Predictions of a model fitted to DFT (not first-principles results):

Crystal & Space group & Functional & Phonon-limited resistivity at 300 K [μΩ cm] \\
\hline
Hf$_3$Os$_5$Si$_3$Te$_2$Zn$_2$ & Cmmm & ML-r²SCAN & 50 \\
Al$_4$Nb$_3$Ti$_2$ & P$\bar{3}$m1 & ML-r²SCAN & 58 \\
Gd3TiNbB8 & Amm2 & ML-GGA-PBEsol & 25 \\
Sb$_2$W & Cmc2$_1$ & ML-PBEsol+SOC & 71 \\
Y5As4S & Immm & ML-r²SCAN & 20 \\
CCu$_2$Ge$_4$Sc$_4$ & P1 & ML-r²SCAN & 53 \\
NbPd$_2$Rh$_3$ & R3m & ML-GGA-PBEsol & 20 \\
Zn5InSn & Cm & ML-r²SCAN & 13 \\
Ba$_2$Sb$_6$Si & C2/c & ML-PBEsol+SOC & 95 \\
Zr2Sc2Ga2CN & P63/mmc & ML-r²SCAN & 54 \\
hafnium monocarbide & P$\bar{6}$m2 & ML-r²SCAN & 21 \\
LaRu2As2 & I4/mmm & ML-r²SCAN & 58 \\
KSSc$_2$SeSi$_2$ & Pmmn & ML-GGA-PBEsol & 24 \\
Al$_2$MgSc$_6$ & P4$_2$/mnm & ML-r²SCAN & 96 \\
BaYIn6 & P4/mmm & ML-GGA-PBEsol & 22 \\
In$_4$S$_{24}$V$_3$Zr$_8$ & P6$_3$/mmc & ML-GGA-PBEsol & 204 \\